Estimated by a model fitted to DFT

Crystal	Space group	System	Functional	Remark	Result
monoclinic HfO2	P21/c	(Cu_i + Co_i) complex	ML-HSE06 hybrid DFT	shallow levels aren't counted	transition level above valence band (+3/+2) 2.49 eV
bixbyite In2O3	-	indium-vacancy-assisted migration of indium-site strontium, q = -4	ML-r2SCAN meta-GGA	-	migration barrier 2.28 eV
4H-SiC	P63mc	(Cl_C + Al_Si) complex	ML-HSE06 hybrid DFT	-	binding energy (positive if they attract) (Al_Si(-1) + Cl_C(+3) → Al_Si–Cl_C(+2)) 2.08 eV
alpha-quartz GeO2	P3121	P on Ge's site next to S on O's site	surrogate HSE06 hybrid DFT	-	binding energy (positive if they attract) (P_Ge(+1) + S_O(+2) → P_Ge–S_O(+3)) -1.42 eV
zincblende GaP	-	(Li_i + F_i) complex	ML-estimated HSE06 hybrid DFT	-	binding energy (positive if they attract) (F_i(-1) + Li_i(+1) → F_i–Li_i(0)) 0.68 eV
hafnon (HfSiO4)	-	(Sn_Hf + Si_Hf) complex	surrogate HSE06 hybrid DFT	-	binding energy (positive if they attract) (between neutral defects) 0.12 eV
cubic C	Fd-3m	(Li_i + B_C) complex	ML-estimated HSE06 hybrid DFT	-	binding energy (positive if they attract) (B_C(-1) + Li_i(+1) → B_C–Li_i(0)) 1.53 eV
rocksalt TaC	-	tantalum-vacancy-assisted migration of tantalum-site niobium	ML-r2SCAN meta-GGA	-	migration barrier 4.94 eV
monoclinic Ga2O3	-	(Li_i + Cl_O) complex	ML-estimated HSE06 hybrid DFT	-	binding energy (positive if they attract) (Cl_O(+1) + Li_i(+1) → Cl_O–Li_i(+2)) -0.35 eV
α-quartz SiO2	-	(Be_Si + Al_Si) complex	ML-estimated HSE06 hybrid DFT	shallow levels aren't counted	transition level below conduction band (0/-1) 5.88 eV
θ-Al2O3	-	diffusion of interstitial ruthenium, q = +2	estimated HSE06 hybrid DFT	-	migration barrier 1.15 eV
periclase (MgO)	-	(Mg_O + In_Mg) complex	surrogate HSE06 hybrid DFT	shallow levels aren't counted	transition level above valence band (-1/-2) 6.43 eV
h-BN	P63/mmc	(Cl_i + Ca_B) complex	ML-estimated HSE06 hybrid DFT	-	binding energy (positive if they attract) (Ca_B(0) + Cl_i(+1) → Ca_B–Cl_i(+1)) 1.73 eV
rhombohedral LaAlO3	R-3c	(Y_Al + Re_La) complex	ML-estimated HSE06 hybrid DFT	-	binding energy (positive if they attract) (Re_La(-1) + Y_Al(0) → Re_La–Y_Al(-1)) 0.43 eV
monoclinic ZrO2	-	(Fe_i + Mn_Zr) complex	ML-estimated HSE06 hybrid DFT	-	binding energy (positive if they attract) (Mn_Zr(-1) + Fe_i(+1) → Mn_Zr–Fe_i(0)) 1.16 eV
cubic BAs	-	(Sn_B + P_B) complex	ML-predicted HSE06 hybrid DFT	-	binding energy (positive if they attract) (P_B(0) + Sn_B(+1) → P_B–Sn_B(+1)) 0.1 eV